Rh3PdAl4 in Im-3m / ML-r²SCAN / plasma frequency 5.34 eV